{"formula": "Sr₃Mg₁₀TiP₁₀Pd", "sg": "R-3c", "xc": "ML-r2SCAN", "r2SCAN-calculated gap in the absence of spin-orbit effects [eV]": 0.41}